Estimated by a model fitted to DFT

monoclinic ZrO2 in P21/c, Ti on Zr's site next to W on Zr's site; ML-DFT-HSE06; complex binding energy for Ti$_{Zr}^{+}$ + W$_{Zr}^{2+}$ ⇌ (Ti$_{Zr}$–W$_{Zr}$)$^{3+}$ (isolated defects minus complex) -0.04 eV
ZnTe, interstitial gold (Au$_{i}$) diffusion, q = +1; ML-DFT-HSE06; migration barrier 0.36 eV
cubic Sc$_{2}$O$_{3}$ in No. 206, carbon-chromium pair (C$_{i}$–Cr$_{i}$); ML-estimated DFT-HSE06; complex binding energy for C$_{i}^{+}$ + Cr$_{i}^{+}$ ⇌ (C$_{i}$–Cr$_{i}$)$^{2+}$ (isolated defects minus complex) 0.95 eV
3C-SiC in F-43m, B on Si's site next to interstitial Li; estimated DFT-HSE06; complex binding energy for neutral pair from neutral constituents (isolated defects minus complex) 2.86 eV
α-quartz SiO2 in P3221, B on Si's site next to interstitial Be; ML-estimated DFT-HSE06 (remark: shallow levels aren't counted); trap level E$_{t}$ − E$_{v}$ (+/-) 6.47 eV
AlAs, vacancy-oxygen pair (v$_{As}$–O$_{i}$); ML-DFT-HSE06; complex binding energy for v$_{As}^{0}$ + O$_{i}^{0}$ ⇌ (v$_{As}$–O$_{i}$)$^{0}$ (isolated defects minus complex) 1.51 eV
β-Ga2O3 in C2/m, B on Ga's site next to N on O's site; ML-predicted DFT-HSE06 (remark: shallow levels aren't counted); trap level E$_{t}$ − E$_{v}$ (4+/3+) 0.93 eV
diamond (C), substitutional oxygen impurity complexed with vanadium in an interstitial position; surrogate DFT-HSE06 (remark: shallow levels aren't counted); trap level E$_{t}$ − E$_{v}$ (0/-) 3.86 eV